Cu(001) on ScN(001) (rock salt structure) was studied in ML-r²SCAN+rVV10 with HSE06 band edges, where its n-type barrier height equals -0.2 eV.

the Bi(0001)–AlN(10−10) interface was studied in ML-r²SCAN+rVV10 with HSE06 band edges, where its n-type barrier height equals 3.2 eV.

Within ML-r²SCAN+rVV10 with HSE06 band edges, the Pb(111)–BaO(110) interface is found to have an n-type barrier height of 0.6 eV.

the Ni(001)–Na2O(110) interface was studied in ML-r²SCAN+rVV10 with HSE06 band edges, where its n-type barrier height equals 0.7 eV.